Within ML-DFT (r2SCAN), rhombohedral Gd₅Lu₃O₁₂ (R3̄m) is found to have a G of 61 GPa.